# Neural-network predictions for known or invented materials

* Zn0.625Mg0.375S0.125Te0.875/InAs0.25P0.4375Sb0.3125 on Zn0.75Cd0.25Te(001): ML-HSE06 with spin–orbit coupling (remark: this method failed a lab check) ΔEv (Zn₀.₆₂₅Mg₀.₃₇₅S₀.₁₂₅Te₀.₈₇₅ relative to InAs₀.₂₅P₀.₄₃₇₅Sb₀.₃₁₂₅) -0.55 eV
* Si0.5625Ge0.4375/ZnSe0.8125Te0.1875 on GaAs(001): ML-HSE06 with spin–orbit coupling (remark: this method failed a lab check) ΔEv (Si₀.₅₆₂₅Ge₀.₄₃₇₅ relative to ZnSe₀.₈₁₂₅Te₀.₁₈₇₅) 0.75 eV